{"formula": "a-Al2O3–HfO2–La2O3 (38 mol% Al2O3, 54 mol% HfO2, 8 mol% La2O3)", "xc": "ML-r2SCAN+rVV10", "remark": "a learned potential made the glass", "mass per unit volume [g cm⁻³]": 6.25}
{"formula": "a-Si0.63Al0.37O0.83N0.65", "xc": "ML-r2SCAN+rVV10", "remark": "a learned potential made the glass", "mass per unit volume [g cm⁻³]": 2.88}
{"formula": "a-As49Ge27Te24", "xc": "ML-r2SCAN+rVV10", "remark": "a learned potential made the glass", "mass per unit volume [g cm⁻³]": 5.15}
{"formula": "amorphous Ge69Si31 oxide", "xc": "ML-r2SCAN+rVV10", "remark": "a learned potential made the glass", "mass per unit volume [g cm⁻³]": 3.19}
{"formula": "amorphous As61Sb6Sn6Se27", "xc": "ML-r2SCAN+rVV10", "remark": "a learned potential made the glass", "mass per unit volume [g cm⁻³]": 4.95}
{"formula": "a-Ge32Se32Te22Sb14", "xc": "ML-r2SCAN+rVV10", "remark": "a learned potential made the glass", "mass per unit volume [g cm⁻³]": 5.19}
{"formula": "amorphous Ir55K30P15 oxide", "xc": "ML-r2SCAN+rVV10", "remark": "a learned potential made the glass", "mass per unit volume [g cm⁻³]": 5.97}
{"formula": "amorphous Sn68Na32 oxide", "xc": "ML-r2SCAN+rVV10", "remark": "a learned potential made the glass", "mass per unit volume [g cm⁻³]": 5.58}